Wherever a method is named below, the value is a machine-learned estimate of what it would give, not a calculation or measurement. Some random noise has been added.

At the estimated r²SCAN level, the interfacial dopant segregation energy for the W_i defect at the interface that Ge(111) forms with Ag (remark: an idealized interface) is -1.5 eV.
Q: What is the estimated r²SCAN dopant segregation energy (best interface site relative to the semiconductor interior, negative if the interface is preferred) for an extra chlorine atom between lattice sites located at the Si(001)/amorphous Ta0.6Si0.4O2.3 boundary (remark: an idealized interface; a learned potential made the glass)? A: -3.36 eV.
Here the interface segregation energy (lowest-energy interface site minus semiconductor bulk site) for the Ga/Si(110) heterointerface hosting the tungsten interstitial (remark: an idealized interface) is given by estimated r²SCAN as -2.5 eV.
This section concerns carbon on the Si sublattice where Ni3Si (Cu3Au type) meets SiGe(001) (remark: an idealized interface), whose segregation energy per atom (most stable interface position minus a position inside the semiconductor) in estimated r²SCAN is -0.1 eV.
Estimated best-site segregation energy for amorphous La2O3 on Ge(001) with a single iron interstitial at the interface (remark: an idealized interface; a learned potential made the glass) (estimated r²SCAN): about -1.78 eV.
Question: For TiNi2Ga on Si(111) with a single tin atom replacing Si at the interface (remark: an idealized interface), what is the segregation energy per dopant atom in estimated r²SCAN? Answer: 0.1 eV.
Within the estimated r²SCAN approximation, the interfacial segregation energy (energy at the preferred interface site, taking the semiconductor interior as zero) for a single titanium interstitial at an interface site in the Co (hcp)/Si(001) stack (remark: an idealized interface) takes the value about -1.2 eV.
